Machine-learning estimates (not simulated directly)

Q: What does ML-DFT-r2SCAN give for UTi2O6 (space group C2/m)?
A: The estimated band gap is 0.53 eV.

Task: estimate the ML-r²SCAN+rVV10 result for Pd2AuBi (space group Pmma).
Answer: heat of formation -0.16 eV atom⁻¹

Q: What does ML-DFT-HSE06 give for ordered CuSi0.25Ge0.75P2 (space group Fmm2)?
A: The estimated band gap is 0.00 eV.

Q: What does ML-DFT-r2SCAN give for YZr4ScNb21 (space group Ibam)?
A: The estimated band gap is 0.00 eV.

Q: What does ML-DFT-HSE06 give for ordered Sr1.8Ca1.2PbO4 (space group R3m)?
A: The estimated band gap is 2.93 eV.

Task: estimate the ML-r²SCAN+rVV10 result for C15H10BrClSe (space group P-1).
Answer: hole effective mass mh* 6.3 m_e

Task: estimate the ML-DFT-r2SCAN result for Y8Mg6Al3Ni4 (space group P4/mbm).
Answer: compression modulus 60 GPa

Task: estimate the ML-DFT-r2SCAN result for the (150) surface of SmCuCo (space group Cmcm).
Answer: work function φ 3.27 eV

Task: estimate the ML-RPBE result for the (010) surface of Zn3Ni4AgPt6 (space group Cmmm).
Answer: RPBE ΔE_ads(*C) 3.27 eV

Task: estimate the ML-HSE06 with spin–orbit coupling result for a GaSb0.875As0.125/In0.6875Al0.3125As0.5625Sb0.4375 heterostructure (substrate: GaSb(001)) (remark: this method failed a lab check).
Answer: conduction band offset (In0.6875Al0.3125As0.5625Sb0.4375 relative to GaAs0.125Sb0.875) -0.13 eV

Task: estimate the ML-DFT-r2SCAN result for largely disordered PdY on amorphous Al2O3 (remark: a learned potential made the glass).
Answer: unrelaxed interfacial separation energy per unit area 3.71 J/m^2

Task: estimate the ML-DFT-r2SCAN result for Ba3Hf6In3Pd2Pt2 (space group R3m).
Answer: heat of formation -0.58 eV atom⁻¹